The following values are all machine-learning estimates of the named functional's results, rather than calculations or measurements. Some random noise has been added.

We consider the Ba_Si–Cu_i center in zinc-blende SiGe (F-43m, chemically ordered alloy), for which the surrogate HSE06 hybrid DFT binding energy E_b for neutral defects (energy released on pairing) is about 2.1 eV.
Checked the surrogate r2SCAN meta-GGA relaxed separation work (lower of the values for leaving the impurity on the film or on the substrate) for Ti-terminated Ti$_{2}$AlN(0001) (211 MAX structure) coated with iridium(111), with S at a dose of 9.3e14 cm^-2 at the boundary (remark: not checked against measurements) and got 0.8 J/m2.
If you need the relaxed separation work for WC-terminated ditungsten carbide (110) (ζ-Fe2N structure) coated with palladium(111), with 5.8e14 atoms/cm² of Cl at the boundary (remark: this method has passed no lab check, and failed one on pairs that react), surrogate r²SCAN+rVV10 gives 0.6 J/m2.
Question: For the silver(111)/germanium dioxide (101) (rutile structure) interface after the addition of C at 9.7 atoms per nm² (remark: not checked against measurements), what is the work of separation (relaxed separated slabs minus the joined interface, per unit area, with the impurity on its preferred side) in surrogate r2SCAN meta-GGA? Answer: about 0.3 J/m2.
Entry for interstitial Co next to interstitial Pd in diamond cubic Si (Fd-3m): surrogate HSE06 hybrid DFT binding energy (positive if they attract) (between neutral defects) = 0.9 eV.
Turning to interstitial Fe next to interstitial vanadium in zinc-blende SiGe (F-43m, an ordered alloy), the surrogate HSE06 hybrid DFT E_bind for neutral defects (positive = bound) amounts to 1.21 eV.
In surrogate HSE06 hybrid DFT, the E_bind (positive means attraction) for neutral pair from neutral constituents associated with the Ru_{Si}–Al_{Si} center in sinoite (disilicon dinitride oxide) is 1.7 eV.
Evaluating the stepwise interstitial binding energy for an interstitial Ta atom added to a monovacancy with one Te substituted in its first shell in diamond-cubic Ge (Fd-3m) (remark: all defects neutral) with surrogate HSE06 hybrid DFT gives 2.8 eV.
Question: For the Hf-Sn pair (Hf(i)–Sn(Ge)) in diamond-cubic germanium (Fd-3m, #227), what is the binding energy of the complex (neutral defects, positive means attraction) in surrogate HSE06 hybrid DFT? Answer: 0.11 eV.
The surrogate HSE06 hybrid DFT functional places the pairing energy for neutral defects (positive means attraction) for the Mo-Ag pair (Mo$_{\mathrm{Si}}$–Ag$_{\mathrm{Si}}$) in 4H-SiC at 1.12 eV.
For an interface between osmium (hcp) and germanium(110) containing a single S atom replacing Ge (remark: an idealized interface), surrogate r2SCAN meta-GGA gives the segregation energy as -1.98 eV.
Here the pair binding energy (neutral pair from neutral constituents, positive means attraction) for a Ni_i-Au_Si pair in Si is given by surrogate HSE06 hybrid DFT as 1.0 eV.
For the pair binding energy (neutral defects, isolated defects minus complex) of the Ba_Si-Ta_Si complex in diamond cubic Si, surrogate HSE06 hybrid DFT yields about 3.5 eV.
